A fitted model's guesses for known or invented materials (not calculations)

When the junction between InAs and Al0.875Ga0.125As, coherently strained to (001)-oriented GaAs is calculated with ML-HSE06 with spin–orbit coupling (remark: this method failed a lab check), the electron barrier from InAs into Al0.875Ga0.125As is 0.83 eV.

When monoclinic Sr2CdO2Cl2 (C2/m) is calculated with ML-HSE06, the predicted band gap Eg is 4.76 eV.

We ran ML-DD-RSH-CAM with spin-orbit coupling on cubic Al8SbAs7 (F-43m) and found that its predicted band gap Eg is 1.60 eV.

When the (103) face of tetragonal NpGeSbTe (P-42_1m) is calculated with ML-r²SCAN+rVV10, the surface energy is 0.78 J/m².

We ran ML-r²SCAN on monoclinic Rb3Zr22ZnS32 (C2/m) and found that its predicted band gap Eg is 0.00 eV.

We ran ML-r²SCAN+rVV10 with HSE06 band edges on AlWO4(20-1) grown on cubic GeTe(110), lattice match 2 and found that its hole barrier from AlWO4 into GeTe is -2.15 eV.

When triclinic C12H16Cl2O3S (P-1) is calculated with ML-r²SCAN, the clamped-ion dielectric permittivity ε(∞) is 2.63.

When Ce2O(AsO4)2 (C2/m) is calculated with ML-r²SCAN, the G is 32.4 GPa.

We ran ML-r²SCAN, without spin-orbit coupling, over all directions on tetragonal PbB2O4 (I-4m2) and found that its effective mass of electrons is 0.72 m0.

When Ga on Ge's site in Ge2SeO (P21/m) is calculated with ML-HSE06 (remark: further charges may be stable), the (+/0) level relative to the valence band maximum is 0.38 eV.

We ran ML-r²SCAN with HSE06's shift on melt-quenched amorphous In0.45Ge0.29Sn0.15W0.11O1.885 (remark: a learned potential made the glass; this method failed a lab check) and found that its predicted Tauc optical gap is 3.27 eV.

We ran ML-r²SCAN+rVV10 on two-layer InGeTe (remark: this method failed a lab check) and found that its ideal work of separation is 0.253 J/m².

We ran ML-r²SCAN+rVV10, without spin-orbit coupling, averaged at 300 K, over all directions on hexagonal Mo3Te2Se4 (P-6m2) and found that its avg. mh* is 1.20 m0.

We ran ML-r²SCAN+rVV10 with HSE06 band edges on a film of Fe(110) on KBr(001) (rock salt type) and found that its Schottky barrier to the conduction band is 1.86 eV.

When Cs2LiScCl6 (P63) is calculated with ML-HSE06, the predicted band gap Eg is 5.44 eV.

When orthorhombic LuMg3Ni7B4N (Pbam) is calculated with ML-r²SCAN, the formation enthalpy is -0.48 eV per atom.

When melt-quenched amorphous Al0.53Y0.36Hf0.11O1.555 is calculated with ML-r²SCAN with HSE06's shift (remark: a learned potential made the glass; this method failed a lab check), the predicted Tauc optical gap is 5.79 eV.

When melt-quenched amorphous B-H-N-Si (28 at.% H, 21 at.% N and 6 at.% Si, balance B, 1.893 g/cc) is calculated with ML-r²SCAN (remark: a learned potential made the glass), the total dielectric constant (electronic + ionic) is 6.72.

When In0.625Al0.375As/InAs on GaSb(001) is calculated with ML-HSE06 with spin–orbit coupling (remark: this method failed a lab check), the hole barrier from In0.625Al0.375As into InAs is -0.06 eV.

When Cd3GeO4 (P42/mcm) is calculated with ML-r²SCAN+rVV10, the G is 26.9 GPa.

When monoclinic NaCr5Se8 (C2/m) (temperature: 300) is calculated with ML-r²SCAN, the lattice contribution to the thermal conductivity at room temperature (directional average, single isotope per element, r2SCAN + BTE) is 1.94 W/m·K.

We ran ML-HSE06 on hexagonal As2S3 (P6_1) and found that its predicted band gap Eg is 2.71 eV.

When hexagonal Mg3Mo8C7 (P-6m2) is calculated with ML-r²SCAN, the bulk resistivity at room temperature is 55 μΩ cm.

We ran ML-HSE06 with spin–orbit coupling on Si0.875Sn0.125/AlAs0.5625P0.4375 on Al0.5625Ga0.4375P(001) (remark: this method failed a lab check) and found that its electron barrier from Si0.875Sn0.125 into AlAs0.5625P0.4375 is 0.11 eV.

When Na3BI6 (C2/m) is calculated with ML-r²SCAN, the formation enthalpy is -0.86 eV per atom.

We ran ML-r²SCAN on the (001) face of tetragonal Hf2ScGeAs5 (P4/nmm) and found that its surface energy is 0.62 J/m².

When the NbAl3/ZnO(10-10) metal-semiconductor junction is calculated with ML-r²SCAN, the specific interface energy γi is -1.97 J/m².

We ran ML-r²SCAN on rhombohedral Li3SeI (R3) and found that its static dielectric constant ε0 is 7.2.

We ran ML-r²SCAN on orthorhombic Sr20In3Ga7Sn3 (Cmcm) and found that its Drude plasma energy ħΩ_p is 1.17 eV.

We ran ML-r²SCAN on the (101) face of monoclinic CaLa4Be3O14 (C2) and found that its VBM depth below vacuum is 5.15 eV.

We ran ML-r²SCAN+rVV10 on melt-quenched amorphous P0.09Se0.77S0.14 (remark: a learned potential made the glass) and found that its mass per unit volume is 3.74 g/cm^3.

When melt-quenched amorphous Co0.65H0.35 (2.675 g/cc) is calculated with ML-r²SCAN+rVV10 (remark: a learned potential made the glass), the ΔEf is 0.33 eV per atom.